crystal, symmetry, case, method, surface formation energy [J m-2]
LiCuSnTe2, Pnma, (012) surface, ML-r2SCAN+rVV10, 0.36